Machine-learning estimates, not calculations

Calculations on the indium–scandium complex (In$_{C}$–Sc$_{Si}$) in 4H-silicon carbide with ML-HSE06 (remark: shallow levels aren't counted) yield a transition level above valence band (+2/+1) of 0.35 eV. Calculations on the rhenium–tin complex (Re$_{Hf}$–Sn$_{Hf}$) in hafnium oxide (HfO$_{2}$) (Pca2$_{1}$) with surrogate HSE06 yield a binding energy (positive if they attract) (Re_Hf(0) + Sn_Hf(0) → Re_Hf–Sn_Hf(0)) of 0.06 eV.